# Estimates from a network trained on simulations for possibly hypothetical materials (not simulated directly)

1. EuY5P6 (#166): ML-r2SCAN+rVV10 square root of the mean-square Fermi velocity 4.3 ×10⁵ m/s
2. HfPdPtCu (#119): ML-r2SCAN meta-GGA square root of the mean-square Fermi velocity 6.8 ×10⁵ m/s
3. La3Pd4In7 (#12): ML-r2SCAN meta-GGA square root of the mean-square Fermi velocity 4.2 ×10⁵ m/s
4. Pd8Zn3As2 (#65): ML-r2SCAN meta-GGA square root of the mean-square Fermi velocity 6.0 ×10⁵ m/s
5. Sr3Y3Pd2Au4 (#31): ML-r2SCAN meta-GGA square root of the mean-square Fermi velocity 3.4 ×10⁵ m/s
6. Nb3Rh2Si3 (#189): ML-r2SCAN meta-GGA square root of the mean-square Fermi velocity 2.4 ×10⁵ m/s
7. CaCuAs2 (#62): ML-r2SCAN meta-GGA square root of the mean-square Fermi velocity 3.8 ×10⁵ m/s
8. SrPd4Mg2Ga (#166): ML-r2SCAN meta-GGA square root of the mean-square Fermi velocity 6.4 ×10⁵ m/s